Neural-network predictions (not first-principles results).

ML-DFT (PBEsol) predicts that the Sc2TiRh5In2(211) surface (P4/mbm, tetragonal) has a WF of 4.2 eV. ML-r2SCAN+rVV10 with HSE06 band edges predicts that monolayer α-In2Se3 (tetrahedral In down) on Zn(10-10) (remark: this method failed a lab check) has an n-type SBH of 0.2 eV. ML-r2SCAN meta-GGA predicts that AlSr4Tb (P4/mmm, tetragonal) has a bulk modulus B of 19 GPa. ML-r2SCAN with HSE06 band edges predicts that YCu5 on 6H-SiC(000-1) (remark: this method failed a lab check) has an n-type SBH of 1.7 eV. ML-r2SCAN meta-GGA predicts that a-ZrO2 with a W3Sc overlayer (remark: a learned potential made the glass) has an unrelaxed Wad of 4.0 J/m2. ML-r2SCAN+rVV10 gives non-crystalline (HfO2)0.826(Ga2O3)0.087(GeO2)0.087 (remark: a learned potential made the glass) a formation energy per atom of -3.3 eV per atom. an ML model of a learned potential predicts that non-crystalline (SiO2)0.611(Sc2O3)0.198(SrO)0.192 has a volumetric mass density of 3.1 g cm⁻³. ML-r2SCAN meta-GGA predicts that the YTi2N3(01-11) surface (P-3m1, trigonal) has a γ_surf of 1.4 J/m2.